## Na3AlBi2 [Ibam]
ML-r2SCAN with spin–orbit coupling results
spin-splitting parameter α of the conduction band: 0.0000 eV Å